Estimated by a model fitted to DFT

monoclinic HfO2, Ta_Hf-Li_i pair by surrogate HSE06 -> binding energy with pair and constituents neutral 0.82 eV
alpha-quartz SiO2 (space group P3221), S occupying one O site paired with one Fe atom in an interstitial position at nearest-neighbour distance by ML-predicted HSE06 -> complex binding energy for total charge 0 0.33 eV